# Predictions of a model fitted to DFT for known or invented materials

compound & space group & system & method & remark & defect formation enthalpy with the Fermi energy at midgap [eV] \\
\hline
hafnium tin sulfide (HfSnS$_3$) & Pnma & interstitial sodium, in the growth environment that most promotes this defect & ML-r2SCAN+rVV10 with HSE06 band edges & further charges may be stable & 0.6 \\